ML-DFT (r2SCAN) gives orthorhombic Sc$_4$CoCu$_2$Ni$_3$B$_4$ (No. 38) a shear elastic modulus of 95 GPa. ML-DFT (r2SCAN) predicts that the point defect V$_{Pt}^{×}$ in rhombohedral Mg$_2$Pt$_3$Ga (No. 166) (platinum-rich environment) has a formation enthalpy of 2.11 eV.